Rough figures, taken from calculations and perturbed at random

Calculations on In on Hf's site next to Lu on Hf's site in baddeleyite-type HfO2 with approximate HSE06 (remark: the host may rearrange around In_Hf–Lu_Hf(0)) yield a transition level above valence band (0/-2) of 1.84 eV. Calculations on the C vacancy adjacent to a single C vacancy in C in Fd-3m with approximate HSE06 yield a +1/0 charge-state transition energy above the VBM of 1.02 eV. Calculations on the Ge-on-Si substitution paired with a vacancy left by a missing C atom at nearest-neighbour distance in 4H-SiC with approximate HSE06 yield a transition level for +2/+1 relative to the VBM of 2.18 eV. With approximate HSE06, we obtain for Mg on Al's site next to a vacancy of Al in θ-Al2O3 in C2/m (remark: Mg_Al–v_Al can rearrange into a lower defect) an energy of the -1/-2 transition above the valence band top of 1.22 eV.